Predictions of a model fitted to DFT for possibly hypothetical materials (not simulated directly):

We ran ML-r2SCAN+rVV10 with HSE06 band edges on trigonal SrZn2As2(0001) on cubic SrTiO3(110), fit 2 and found that its conduction offset (film less substrate) is 0.9 eV.
When Er4V2GeSe (R-3m) is calculated with ML-DFT (r2SCAN) (remark: 4f moments left out), the largest atomic moment is 2.3 μB.
When BaMn2In5PtRh (Cmmm) is calculated with ML-DFT (r2SCAN), the sunlight absorbed by an opaque piece is 43 %.
When MnPt6Cu (Fm-3m) is calculated with ML-DFT (r2SCAN), the cohesive energy is 5.5 eV/atom.
When MoH2SBr3 (F-43m) is calculated with ML-r2SCAN shifted to the HSE06 gap, the refractive index at long wavelengths is 2.2.
We ran ML-optB86b-vdW on PoLa3 (P2_1/m) and found that its density is 7.5 g/cm³.
We ran ML-DFT (r2SCAN) on YAu3 (Fm-3m) and found that its wavelength (dip in reflectance) is 422 nm.
When Sc2Pd4GaSi3 (P4mm) is calculated with ML-DFT (r2SCAN), the elastic constant (C13) is 131 GPa.